# Machine-learning estimates for real and hypothetical materials (not simulated directly)

Cr₂V₄Se₉ (C2/c, No. 15) by ML-HSE06 -> predicted Eg 0.00 eV
ScDy₆SiB (F4̄3m, No. 216) by ML-HSE06 (remark: 4f levels left out) -> predicted Eg 0.00 eV
CsLaPdO₃ (P2₁, No. 4) by ML-HSE06 -> predicted Eg 2.56 eV
double perovskite Sr₂MgTeO₆ (I4/m, No. 87) by ML-HSE06 -> predicted Eg 4.64 eV
Tl₂InCl₇ (Pnma, No. 62) by ML-HSE06 -> predicted Eg 2.88 eV
Ba(O₂)₅ (P4/mcc, No. 124) by ML-HSE06 -> predicted Eg 0.85 eV
(NH₄)₃NaAgAl₇TiF₃₀ (P1, No. 1) by ML-HSE06 -> predicted Eg 4.25 eV
Ti₂O(PO₄)₂ (P1̄, No. 2) by ML-HSE06 -> predicted Eg 4.73 eV
Rb₂AuCeS₄ (P2/m, No. 10) by ML-HSE06 -> predicted Eg 0.49 eV
CsZn₅GaS₇ (Pmn2₁, No. 31) by ML-HSE06 -> predicted Eg 3.35 eV
SrSnSb2 (I-42d) by ML-DD-r2SCANH -> predicted Eg 0.58 eV
Rb2SrNpSe4 (P2/m) by ML-HSE06 -> predicted Eg 1.92 eV
Co₂ReTa₄Te₁₂ (C2/m, No. 12) by ML-HSE06 -> predicted Eg 0.00 eV
Os4SnSi7 (Cc) by ML-HSE06 -> predicted Eg 1.13 eV
CaZnHf2O6 (R-3) by ML-HSE06+D3 -> predicted Eg 6.00 eV
KAgBi₂O₄ (P1̄, No. 2) by ML-HSE06 -> predicted Eg 2.82 eV
MnNb12InTe16 (P-6) by ML-HSE06 -> predicted Eg 0.00 eV
zinc-blende AlSb by ML-HSE06 with spin-orbit coupling -> predicted Eg 1.50 eV
US₂Br₂ (C2, No. 5) by ML-HSE06 -> predicted Eg 2.42 eV
Y₄NO₂ (R3̄m, No. 166) by ML-HSE06 -> predicted Eg 0.00 eV
Mo₂Si₃O₁₂ (P1, No. 1) by an ML model of an optimally tuned hybrid with spin-orbit coupling -> predicted Eg 5.26 eV
Co6PbS2 (I4mm) by ML-HSE06 -> predicted Eg 0.00 eV
Ce₄N₄S₃ (Amm2, No. 38) by ML-HSE06 -> predicted Eg 1.29 eV
K₂CuBi (F4̄3m, No. 216) by ML-HSE06 -> predicted Eg 1.25 eV
Mg₃Se₂S (Immm, No. 71) by ML-HSE06 -> predicted Eg 3.01 eV
Ce4Si3Se12 (P63mc) by ML-HSE06 -> predicted Eg 2.53 eV
La₄AsSe₃ (Cmmm, No. 65) by ML-HSE06 -> predicted Eg 0.00 eV
C₁₇H₁₀ClBi₃O₂ (P1̄, No. 2) by ML-HSE06 -> predicted Eg 2.98 eV
Cs₂Sn₃O₇ (Pnma, No. 62) by ML-HSE06 -> predicted Eg 3.46 eV
CrGeAsO₆ (P4₂nm, No. 102) by ML-HSE06 -> predicted Eg 3.88 eV
KFeZr2O6 (C2/c) by ML-HSE06 -> predicted Eg 4.01 eV
ZnSi₂H₁₀C₆N₁₄ (Cc, No. 9) by ML-HSE06 -> predicted Eg 5.71 eV